Learned estimates of DFT results (not simulated directly):

Crystal & Space group & Method & ε(0) \\
\hline
AgTi2(PO4)3 & R-3c & ML-r²SCAN0 & 14 \\
KGdF$_4$ & Pnma, #62 & ML-r²SCAN & 8 \\
Sr$_2$Mg$_3$H$_{10}$ & C2/m, #12 & ML-r²SCAN & 13 \\
BaCuYTe$_3$ & Cmcm, #63 & ML-r²SCAN and r²SCAN+rVV10 & 16 \\
Cs$_2$Pb$_2$Te$_2$Se & Pc, #7 & ML-r²SCAN and r²SCAN+rVV10 & 23 \\
CdHPO3 & R-3 & ML-r²SCAN & 7 \\
Ba$_3$Ge$_9$B$_{36}$C & R3m, #160 & ML-r²SCAN & 11 \\
Na2PaCl6 & P-1 & ML-r²SCAN and r²SCAN+rVV10 & 7 \\
Pb$_2$V$_3$O$_9$ & C222$_1$, #20 & ML-r²SCAN+U and HSE06 & 24 \\
Sr$_3$Al$_2$As$_4$ & C2/c, #15 & ML-r²SCAN & 16 \\
Cs$_3$Li$_4$Tl$_3$Te$_9$As$_2$ & P3, #143 & ML-r²SCAN & 15 \\
BaAl$_2$Te$_4$ & Cccm, #66 & ML-r²SCANh & 9 \\
Na3Mg(CO3)(PO4) & P21 & ML-r²SCAN & 6.4 \\
SrGaH$_5$ & Pbcm, #57 & ML-r²SCAN & 11 \\
La$_2$ZnMnO$_6$ & P4/nmm, #129 & ML-r²SCAN+U and HSE06 & 30 \\
MgB4S7 & Pmn21 & ML-r²SCAN & 9 \\
CaYFeSnO$_6$ & Pc, #7 & ML-r²SCAN+U, with HSE06's ε∞ & 20 \\
FeNbO$_4$ & Cc, #9 & ML-r²SCANh & 38 \\
Mn$_3$(SbO$_4$)$_2$ & P2$_1$/c, #14 & ML-r²SCAN+U and HSE06 & 13 \\
AlBO$_3$ & R$\bar{3}$c, #167 & ML-r²SCAN0 & 8 \\
CuFe$_2$(V$_2$O$_7$)$_2$ & P$\bar{1}$, #2 & ML-r²SCAN+U and HSE06 & 13 \\
La$_{14}$Ti$_{12}$O$_{45}$ & P312, #149 & ML-r²SCAN & 80 \\
Ba3Sc2S6 & I4/mmm & ML-r²SCAN and r²SCAN+rVV10 & 17 \\
Cs$_3$Ir$_2$O$_6$ & Pmn2$_1$, #31 & ML-r²SCAN & 12 \\
Tl$_3$AsSe$_3$ & R3m, #160 & ML-r²SCAN and r²SCAN+rVV10 & 24 \\
Pb3GeO5 & P21 & ML-r²SCAN, with HSE06's ε∞ & 20 \\
Si7O4N6 & Cmc21 & ML-r²SCAN & 6.4 \\
Zn$_2$Mo$_3$O$_8$ & P6$_3$mc, #186 & ML-r²SCAN+U and PBEsol+U & 14 \\
KTlSe & C2/m, #12 & ML-r²SCAN & 11 \\
AlTiSbO$_6$ & P4$_2$nm, #102 & ML-r²SCAN+U and HSE06 & 19 \\
Fr$_2$SnBr$_3$Cl$_9$ & I4mm, #107 & ML-r²SCAN and r²SCAN+rVV10 & 6.2 \\
NaCrP$_2$O$_7$ & P2$_1$, #4 & ML-r²SCAN+U and HSE06 & 7 \\